compound  symmetry  theory  incompressibility K [GPa]
orthorhombic TiCr3Ni7Sn2Ge10  #65  ML-r2SCAN meta-GGA  122
hexagonal Zr3Fe2Cu3  #189  ML-r2SCAN meta-GGA  121
C10H14N3LiO5Mo  P-1  ML-r²SCAN+rVV10  13
Cu2IrO5  Cmmm  ML-r²SCAN+rVV10  166
hexagonal CaMg2Ag3  #194  ML-r2SCAN meta-GGA  52
orthorhombic Y2CuVO7  #74  ML-r²SCAN+U  178
rhombohedral LuTi3W8  #160  ML-r2SCAN meta-GGA  224
orthorhombic V2Ge2S7  #44  ML-r²SCAN+rVV10  23
LiLuO2  R-3m  ML-r2SCAN meta-GGA  90
Tl2Te3  Immm  ML-r²SCAN+rVV10  28
Ti3CTe  Cmcm  ML-r2SCAN meta-GGA  136
orthorhombic Ba3Zn8  #71  ML-r2SCAN meta-GGA  35
orthorhombic IrOGa  #29  ML-r2SCAN meta-GGA  167
monoclinic K3NbO3S  #11  ML-r2SCAN meta-GGA  27
hexagonal YFeP  #194  ML-r2SCAN meta-GGA  105
triclinic Mg12In2SnGe21  #2  ML-r2SCAN meta-GGA  55
trigonal CeCu4Ga  #156  ML-r2SCAN meta-GGA  106
cubic IrPt7  #225  ML-r2SCAN meta-GGA  275
tetragonal VZn5  #123  ML-r2SCAN meta-GGA  100
orthorhombic Y3Co3Si  #44  ML-r2SCAN meta-GGA  84
C6H6CdF2N4  P21/c  ML-r²SCAN+rVV10  18
tetragonal Bi3Sb3IrRh  #123  ML-r²SCAN+rVV10  95
orthorhombic AgSiO3  #51  ML-r²SCAN+rVV10  40
SnAuAlGa  Pmmm  ML-r2SCAN meta-GGA  78